Surrogate-model predictions

* alpha-Al2O3, Be_{Al}-Zr_{Al} associate: ML-HSE06 hybrid DFT (remark: shallow levels aren't counted) (2+/+) thermodynamic transition level above the valence band edge 0.49 eV
* HfO2 [Pca2_1], Li_{Hf}-Sr_{Hf} associate: ML-estimated HSE06 hybrid DFT (remark: shallow levels aren't counted) (2−/3−) thermodynamic transition level above the valence band edge 1.69 eV
* 4H-SiC [P6_3mc], Cl_{C}-Cl_{C} associate: ML-predicted HSE06 hybrid DFT (remark: shallow levels aren't counted) (2+/+) thermodynamic transition level above the valence band edge 2.24 eV
* GaN, As_{Ga}-Nb_{Ga} associate: ML-HSE06 hybrid DFT (remark: shallow levels aren't counted) (+/0) thermodynamic transition level above the valence band edge 2.73 eV
* diamond cubic Si [Fd-3m], interstitial Co next to interstitial Si: estimated HSE06 hybrid DFT (remark: shallow levels aren't counted) (0/−) thermodynamic transition level above the valence band edge 0.95 eV